Estimates for ideal, clean interfaces

[ML-r2SCAN+rVV10] Pd(110)/Ni3Se2(10-11): work of separation = 2.23 J/m^2
[ML-r2SCAN+rVV10] Bi3Se4(0001)/Re(0001): work of separation = 2.35 J/m^2
[ML-r2SCAN+rVV10] NbTe2(20-1)/BaO2(001) (remark: this method failed a lab check: work of separation): work of separation = 0.38 J/m^2
[ML-r2SCAN+rVV10] La(111) on Pd2Si(11−21) (Fe2P structure) (remark: this method has passed no lab check, and failed one on pairs that react): work of separation = 2.87 J/m^2
[ML-r2SCAN+rVV10] B-terminated aluminium diboride-structured MgB2(0001) covered by Ag(001) (remark: this method has passed no lab check, and failed one on pairs that react): work of separation = 2.73 J/m^2
[ML-r2SCAN+rVV10] Pd4Se(100)/Pt3Si(10-1): work of separation = 3.28 J/m^2
[ML-r2SCAN+rVV10] hexagonal NbN(10-10)/KNdTe2(10-11) (remark: this method failed a lab check: work of separation): work of separation = 0.46 J/m^2
[ML-r2SCAN+rVV10] ZnAl2Se4(100)/La4Ti3O12(10-14): work of separation = 0.87 J/m^2
[ML-r2SCAN+rVV10] P42/nmc ZrO2(001) on Pm-3m KZnF3(100): work of separation = 1.33 J/m^2
[ML-r2SCAN+rVV10] SiC(10−10) (4H type) covered by Cu3Au(111) (remark: this method failed its lab check): work of separation = 2.63 J/m^2
[ML-r2SCAN+rVV10] V6Si5(010)/fcc Co(110): work of separation = 4.62 J/m^2
[ML-r2SCAN+rVV10] YPt3(110)/CoGe(100): work of separation = 3.53 J/m^2